Machine-learning estimates, not calculations

Crystal & Space group & Case & Functional & Result \\
\hline
monoclinic HfO2 & - & Re on Hf's site next to Zr on Hf's site & ML-estimated HSE06 & Fermi-level-dependent binding energy at mid-gap 0 eV \\
alpha-GaN & - & nearest-neighbour configuration of Sn at a site normally held by Ga and interstitial N & ML-HSE06 & binding energy in the neutral charge state 1.28 eV \\
theta-Al2O3 & - & complex of Cd at an Al site and substitutional Mg on the Al sublattice & ML-HSE06 & pair binding energy (Cd_Al(-1) + Mg_Al(-1) → Cd_Al–Mg_Al(-2)) -0.52 eV \\
cubic BN & - & As_B-S_N complex & estimated HSE06 & pair binding energy (As_B(-2) + S_N(+1) → As_B–S_N(-1)) 2.71 eV \\
β-Ga2O3 & C2/m & nearest-neighbour configuration of the Cr interstitial and the O monovacancy & surrogate HSE06 & neutral-state association energy 0.75 eV \\
4H-SiC & - & single Pd atom replacing Si in the first coordination shell of S at a site normally held by Si & ML-estimated HSE06 & binding energy (positive if they attract) (Pd_Si(-2) + S_Si(0) → Pd_Si–S_Si(-2)) 0.66 eV \\